compound; symmetry; system; method; remark; IP [eV]
orthorhombic MoONH (100); Pnma; -; ML-r2SCAN+rVV10; -; 3.91
rhombohedral Ga₈Ge₃C₉ (0001); R3̄; -; ML-r2SCAN meta-GGA; -; 4.19
Cd4CuO2(O2)3; Cc; (010) surface; ML-r2SCAN+U+rVV10; -; 5.82
hexagonal Cs₂O (0001); P6₃/mmc; -; ML-r2SCAN+rVV10; -; 1.66
trigonal K₂PtC₂ (0001); P3̄m1; -; ML-r2SCAN meta-GGA; -; 1.86
tetragonal Ba₂H₂BrCl (102); P4mm; -; ML-r2SCAN+rVV10; -; 5.15
K5Mo4AsO16; P-1; (011) surface; ML-r2SCAN meta-GGA; -; 5.77
orthorhombic ScAlO₃ (210); Pnma; -; ML-r2SCAN meta-GGA; -; 6.99
rhombohedral ZnGa₄As₄S (0001); R3m; -; ML-r2SCAN+rVV10; -; 5.13
rhombohedral ZnBeSeS (011̄5); R3m; -; ML-r2SCAN meta-GGA; -; 6.10
orthorhombic MgSc₂O₄ (130); Cmcm; -; ML-r2SCAN meta-GGA; -; 5.30
Bi2Zn6Al3SbTe6; P31m; (10-10) surface; ML-r2SCAN+rVV10; -; 4.94
orthorhombic ZnZrN₂ (110); Pna2₁; -; ML-r2SCAN+rVV10; -; 4.33
orthorhombic Fr₂Ho₈Te₇S₈ (041); Pbam; -; ML-r2SCAN meta-GGA; 4f levels left out; 4.47
tetragonal LiAlGeSe₄ (100); I4̄; -; ML-r2SCAN+rVV10; -; 6.10
monoclinic Rb₂KInBr₄ (113̄); P2/m; -; ML-r2SCAN+rVV10; -; 4.96
orthorhombic K₂Ga₂TiGeO₈ (110); P222₁; -; ML-r2SCAN meta-GGA; -; 5.57
AcBr3; P63/m; (10-10) surface; ML-r2SCAN+rVV10; -; 7.42
BaDy2Te4; R-3m; (0001) surface; ML-r2SCAN meta-GGA; 4f levels left out; 6.10
Fe2Ga2Se5; P-3m1; (0001) surface; ML-r2SCAN+rVV10; -; 4.33
Rb2NiO2; P-1; (100) surface; ML-r2SCAN+rVV10; -; 2.56
triclinic Cs₂MnH₉ (010); P1; -; ML-r2SCAN meta-GGA; -; 5.27
orthorhombic RbK₃P₂O₇ (110); C222₁; -; ML-r2SCAN meta-GGA; -; 4.73
orthorhombic Rb₃MgH₅ (110); Immm; -; ML-r2SCAN+rVV10; -; 3.59